crystal	symmetry	system	method	remark	result
BiPtO4	C2/c	(110) surface	ML-r²SCAN	-	E_surf 0.8 J/m²
orthorhombic praseodymium scandium oxide (PrScO3)	Pmmn	-	ML-HSE06	4f levels left out	predicted VBM–CBM gap 5.7 eV
monoclinic Ge2OS3	Cm	-	ML-r2SCAN and r2SCAN+rVV10	-	total (electronic + ionic) dielectric constant 5.9
non-crystalline Ba0.49P0.47Si0.04O1.745	-	-	ML-r2SCAN with HSE06's shift	a learned potential made the glass; this method failed a lab check	predicted optical band gap E_g from the Tauc plot 6.2 eV
monoclinic C6H5K2LiO7	C2/c	fluorine-on-oxygen substitution (F_O)	ML-HSE06	further charges may be stable	ε(0/-) − E_v 3.9 eV
Zr(0001) on W-ended W2B(001) (CuAl2 structure)	-	-	ML-r2SCAN+rVV10	this method failed a lab check	W_sep 4.7 J/m²
F-43m BeS (110)/R-3 CaPtF6 (01-12) interface	-	-	ML-r2SCAN+rVV10	this method failed a lab check	W_sep 0.6 J/m²
RbAg2TaTe4	I-42m	-	ML-r2SCAN+rVV10	without LO-TO splitting	highest phonon wavenumber at q = 0 (without LO–TO splitting) 203 cm⁻¹
Zn2Ga9SbTe2As8	R3m	(11-20) surface, from the bulk band edges	ML-HSE06	-	ionization potential 5.0 eV
non-crystalline SiScOxNy (Si:Sc = 54:46, O:N = 77:23)	-	-	ML-r²SCAN	a learned potential made the glass	per-atom formation energy -2.8 eV/atom
Pm-3m NiAl(110) on P63mc ZnO(11-20)	-	-	ML-r2SCAN+rVV10 with HSE06 band edges	this method failed a lab check	n-type Schottky barrier height 0.0 eV
Nb3Cu on amorphous Al2O3 with 2 O/nm² between them	-	-	ML-r²SCAN	a learned potential made the glass	unrelaxed work of adhesion 2.5 J/m²
Y3ScO6	Cmc21	Y on Sc's site	ML-DD-RSH-CAM	further charges may be stable	ε(+/0) − E_v 1.3 eV
cubic CsSiAsTe	P-43m	silicon self-interstitial (Si_i), in the growth that favours it most	ML-r2SCAN+rVV10 with HSE06 band edges	further charges may be stable	formation energy with the Fermi level at midgap 2.7 eV
YLuO3/K0.5Ag0.5Ta0.75Sb0.25O3 on KNb0.75Sb0.25O3(001)	-	-	an ML model of a dielectric-dependent hybrid with spin–orbit coupling	this method failed a lab check	CBM of K0.5Ag0.5Ta0.75Sb0.25O3 relative to YLuO3 -2.9 eV
monoclinic AgGe3B4	Pm	-	ML-r2SCAN+rVV10	-	free-carrier plasma frequency 3.9 eV
monoclinic CaAgSbTe3	P21/m	germanium-on-antimony substitution (Ge_Sb), in the growth that favours it most	ML-r2SCAN+rVV10 with HSE06 band edges	further charges may be stable	formation energy with the Fermi level at midgap -0.1 eV
YNb7O19	P-6c2	-	ML-r²SCAN	-	ΔE_f -3.0 eV/atom
rhombohedral LaAg2Zn9 intermetallic	R-3m	(20-25) face	ML-r²SCAN	-	E_vac − E_F 3.9 eV
non-crystalline Sn0.06Si0.21Sb0.73	-	-	ML-r2SCAN+rVV10	a learned potential made the glass	dens. 5.6 g/cm3
VPd2 on InGaP2(001)	-	-	ML-r²SCAN	-	γ_int -0.1 J/m²
non-crystalline Ga0.1Si0.19Se0.12S0.59	-	-	ML-HSE06	a learned potential made the glass	predicted band gap E_g excluding band-tail states 2.9 eV
Te4Mo3WO20	P-3m1	-	ML-r2SCAN+rVV10	without LO-TO splitting	highest phonon wavenumber at q = 0 (without LO–TO splitting) 996 cm⁻¹
P21/c Ba2TiO4 (010) with a P63/mmc V2GaC (0001) overlayer	-	-	ML-r2SCAN+rVV10 with HSE06 band edges	this method failed a lab check	n-type Schottky barrier height 2.1 eV
(011) orthorhombic Co2P2O7 surface	Pccm	from the bulk band edges	ML-r2SCAN+U	-	ionization potential 7.8 eV
cubic iridium iron germanide (Ir2FeGe)	Fm-3m	(110) face	ML-RPBE	-	energy of hydrogen adsorption with the revised Perdew–Burke–Ernzerhof (RPBE) functional -0.5 eV
non-crystalline Ti0.48Hf0.42La0.1O1.95	-	-	ML-r²SCAN	a learned potential made the glass	static dielectric constant 24
TiN (001) deposited on Bi2O3 (010)	-	-	ML-r2SCAN+rVV10 with HSE06 band edges	-	n-type Schottky barrier height 0.6 eV
amorphous Ge39As19Te26Se16	-	-	ML-r2SCAN+rVV10	a learned potential made the glass	dens. 5.1 g/cm3
CsK2At3	P-3m1	-	ML-r2SCAN+rVV10	-	average LTC at 300 K excluding isotope scattering, from r2SCAN Boltzmann transport calculations 0.5 W/(m K)
amorphous Si45Mo52O3 at 2.488 g/cm³	-	-	ML-r²SCAN	a learned potential made the glass	static dielectric constant 17
non-crystalline Hf0.71B0.29O1.855	-	-	ML-r2SCAN+rVV10	a learned potential made the glass	dens. 7.8 g/cm3